Approximate values from a learned model for possibly hypothetical materials.

Formula	Symmetry	Method	Remark	Predicted band gap [eV]
Zr2HfSc	R3m, no. 160	ML-r2SCAN	-	0.00
MgSi3NiGe2	P312, no. 149	ML-r2SCAN	-	0.00
Ti2Mn3Ge	R-3m	ML-LDA	-	0.00
Ta2HfGa	Fm-3m	ML-r²SCANh	-	0.00
Sn8Ga14Y42La5	Pnma, no. 62	ML-r2SCAN	-	0.00
C14H10FVO2	P21, no. 4	ML-r²SCAN+rVV10	-	2.36
ZrMn3O5	P2/c, no. 13	ML-r²SCAN+rVV10	-	1.76
MoCa2O4	Fd-3m, no. 227	ML-r²SCAN+U	-	2.06
YFeOS2	P4/nmm	ML-rev-vdW-DF2	-	0.00
TmNb2C3	C2/c	ML-r2SCAN	4f levels left out	0.00
BiNi2Sb	P-6m2, no. 187	ML-r2SCAN	-	0.00
SrMnGeO5	P-3	ML-r²SCAN+U+rVV10	-	2.48